# Surrogate-model predictions for possibly hypothetical materials

Calculations on C2H4K2N2O5 [No. 14] with ML-r2SCAN+rVV10 yield an energy of the next conduction band above the lowest one of 0.0 eV.